Machine-learning estimates for real and hypothetical materials (not first-principles results)

Formula  Symmetry  Functional  Slope of ln(magnetic moment) vs. ln(volume)
VNbRu2  Fm-3m  ML-r2SCAN  3.27